formula; symmetry; functional; result
TaP; #216; ML-r²SCAN+rVV10; heat of formation -0.30 eV per atom
Au21AgIn3Mg3Li; #12; ML-r²SCAN; unscreened plasma frequency 6.38 eV